Estimated by a model fitted to DFT

* diamond cubic Si (Fd-3m), extra Mn atom between lattice sites in the first coordination shell of one La atom in place of a host Si atom: estimated HSE06 reaction energy gain for La_Si(+1) + Mn_i(+1) → La_Si–Mn_i(+2) 1.02 eV
* theta-Al2O3 (C2/m), C on O's site next to Ti on Al's site: ML-HSE06 association energy for C_O(-2) + Ti_Al(0) → C_O–Ti_Al(-2) 0.61 eV
* bulk hexagonal BN, B_N substitutional defect and an interstitial K atom side by side: ML-estimated HSE06 binding energy (attraction positive) for B_N(-2) + K_i(+1) → B_N–K_i(-1) 3.25 eV
* diamond (C), one Fe atom in an interstitial position and the As-on-C substitution on neighbouring sites: ML-estimated HSE06 (remark: shallow levels aren't counted) energy of the 0/-1 transition below the conduction band bottom 0.64 eV
* quartz (SiO2) (P3221), nearest-neighbor pair of Se in place of one O atom and Ge substituting for Si: ML-predicted HSE06 binding energy of the complex formed via Ge_Si(0) + Se_O(+2) + h⁺ → Ge_Si–Se_O(+3) 0.99 eV
* germanium, complex of a carbon interstitial and interstitial manganese: ML-HSE06 (remark: shallow levels aren't counted) thermodynamic charge transition level (0/-1) from the valence band 0.68 eV
* Hf0.5Zr0.5O2 in hafnia's polar orthorhombic form, with Hf and Zr in alternate (001) planes, complex of aluminum on the zirconium site and a S_O substitution: ML-estimated HSE06 (remark: shallow levels aren't counted) transition level above valence band (+1/-1) 2.44 eV
* fluorite CaF2, interstitial Sn, q = +2: ML-estimated r2SCAN activation energy for migration 1.72 eV
* zinc-blende GaP (F-43m), Al at a site normally held by Ga as a nearest neighbour of the Si_Ga substitutional defect: ML-HSE06 binding energy at E_F = the valence band's top 0 eV
* wurtzite AlN, complex of Fe at an Al site and a H atom at an interstitial site: estimated HSE06 binding energy when E_F lies at mid-gap 1.08 eV
* GaAs (F-43m), C_As with a neighbouring V_As in charge state 0, zinc-blende: surrogate HSE06 energy barrier for diffusion (excluding formation) 2.65 eV
* wurtzite GaN, C_N-F_N complex: ML-estimated HSE06 fixed-charge binding energy for C_N(-1) + F_N(+2) → C_N–F_N(+1) 1.12 eV
* monoclinic ZrO2, Ca_Zr-Be_i pair: ML-predicted HSE06 equilibrium binding energy at the host's own trapped hole's level 0.41 eV
* HfO2 (Pca21), substitutional W on the Hf sublattice paired with a K atom at an interstitial site: ML-estimated HSE06 binding energy of the complex formed via W_Hf(-4) + K_i(+1) → W_Hf–K_i(-3) 1.54 eV
* zinc-blende CdTe, Ni on Cd's site next to a vacancy of Te: ML-HSE06 (remark: shallow levels aren't counted) +2/0 charge-state transition energy above the VBM 1.06 eV
* 4H-SiC, F on C's site next to O on C's site: ML-estimated HSE06 (remark: shallow levels aren't counted) ε(+2/+1) referenced to the valence band edge 1.56 eV
* rock-salt MgO, 1NN complex of F on the O sublattice with the I_O substitutional defect: surrogate HSE06 (remark: shallow levels aren't counted) +3/+2 charge-state transition energy above the VBM 0.12 eV
* bixbyite In2O3, complex of C on the O site and a Na interstitial: ML-predicted HSE06 binding energy of the pair in charge state -1 0.07 eV
* Ga2O3 (C2/m), Ba interstitial [+2], β-phase: estimated HSE06 activation energy for migration 1.08 eV
* wurtzite ZnO (P63mc), substitutional In on the Zn site directly beside one C atom in an interstitial position: ML-estimated HSE06 binding energy of the +1 complex 0.1 eV
* rutile TiO2 (P42/mnm), nearest-neighbor pair of substitutional beryllium on the titanium sublattice and aluminum substituting for titanium: surrogate HSE06 binding energy (positive if they attract) (between neutral defects) 0.61 eV
* beta-Si3N4 (P63/m), nearest-neighbour configuration of Br occupying one N site and In substituting for Si: ML-estimated HSE06 (remark: shallow levels aren't counted) location of ε(-1/-3) above the valence band edge 5.71 eV
* zircon (ZrSiO4), Ni interstitial next to a single Ba atom replacing Zr: ML-predicted HSE06 (remark: shallow levels aren't counted) thermodynamic +1/0 level above the valence band 1.47 eV
* InP (F-43m), chlorine hopping via vacancies, zinc-blende, on P's site, paired with a vacancy of P, charge +1: ML-estimated HSE06 diffusion barrier 2.29 eV